Estimates, from a fitted model

For each compound: ML-estimated a-axis lattice constant [Angstrom]; ML-estimated hardness [GPa]; ML-estimated θ_D [K]
H8PdC4S2I2 [P43212]: 9.27 1.41 176
ZrBr2.325Cl0.775 [#193]: 7.45 1.44 147
Mn0.95Fe0.05Tl0.1667Zn0.1667C0.3333 [#221]: 4.797 6.4 379
Eu2 Pt3 S2 [#166]: 6.43 3.12 201
Co1 Fe1 H1 Si1 [#225]: 4.757 8.5 592